Estimated by a model fitted to DFT

surrogate r²SCAN+rVV10 gives Fm-3m TiN(100) on Pnnm CaCl2(100) (remark: this method failed a lab check: work of separation) a work of separation of 0.32 J/m2. surrogate r²SCAN+rVV10 gives hexagonal Ti(0001)/bcc V(100) a work of separation of 4.28 J/m2. surrogate r²SCAN+rVV10 predicts that La(001) bonded to sinoite-structured Si2N2O(010) (remark: this method failed its lab check) has a work of separation of 2.66 J/m2. surrogate r²SCAN+rVV10 predicts that rock-salt InTe(111)/tetragonal TiAl3(112) has a work of separation of 1.27 J/m2. surrogate r²SCAN+rVV10 predicts that fcc Pt(100)/orthorhombic AlInN2(010) [wurtzite (10-10)] (remark: this method failed a lab check: work of separation) has a work of separation of 3.18 J/m2. surrogate r²SCAN+rVV10 gives hexagonal MoSe2(0001)/tetragonal BiOCl(001) a work of separation of 0.26 J/m2. surrogate r²SCAN+rVV10 predicts that Pca21 HfO2(100) on I-42m NiSi3P4(100) has a work of separation of 1.23 J/m2. surrogate r²SCAN+rVV10 gives zircon-type GdVO4(100)/rhombohedral SrNiF6(10-10) a work of separation of 1.05 J/m2. surrogate r²SCAN+rVV10 predicts that orthorhombic YGe(001)/hexagonal ZrNi3(10-10) has a work of separation of 3.11 J/m2. surrogate r²SCAN+rVV10 gives orthorhombic Ti3B4(001)/cubic PbTe(110) (remark: this method failed a lab check: work of separation) a work of separation of 1.5 J/m2. surrogate r²SCAN+rVV10 gives hexagonal Ti5Si3(10-11)/orthorhombic YSi(010) a work of separation of 2.56 J/m2. surrogate r²SCAN+rVV10 gives I4/mcm Zr2Si(001) on I4/mmm Mn2Au(103) a work of separation of 3 J/m2. surrogate r²SCAN+rVV10 predicts that P4/mmm NbRu(111) on I4/mmm Gd2BiO2(103) has a work of separation of 2.6 J/m2. surrogate r²SCAN+rVV10 gives tetragonal KN3(001)/cubic KCl(100) a work of separation of 0.29 J/m2. surrogate r²SCAN+rVV10 gives C2/c CaAl4O7(110) on P-3m1 CaI2(0001) a work of separation of 0.27 J/m2. surrogate r²SCAN+rVV10 predicts that Zr(0001) on Ti-ended Ti5Si3(0001) (Mn5Si3 structure) (remark: this method has passed no lab check, and failed one on pairs that react) has a work of separation of 3.3 J/m2.